Surrogate-model predictions

- Fm-3m Ca(111) on Ibam Ti6Ge5(010): ML-predicted r2SCAN+rVV10 work of separation 1.93 J/m²
- orthorhombic Pd₇Se₄(010) with a cubic Mo(110) overlayer: ML-predicted r2SCAN+rVV10 work of separation 3.43 J/m²